Crystal  Space group  System  Method  Remark  Result
amorphous Nb89P11 oxide  -  -  ML-r²SCAN with HSE06's shift  a learned potential made the glass; this method failed a lab check  estimated Tauc gap energy ET 4.16 eV
Al2Sn2GeBi2  Cmm2  -  ML-r²SCAN+rVV10  -  estimated band gap Eg 0.00 eV
Na(BF4)2  C2/c  (110) face, from the bulk band edges  ML-HSE06  -  valence band maximum below the vacuum level 11.15 eV
melt-quenched amorphous AlBON (24.9 at.% Al, 18.8 at.% B, 38.3 at.% O and 18 at.% N)  -  -  ML-r²SCAN+rVV10  a learned potential made the glass  formation energy -2.30 eV atom⁻¹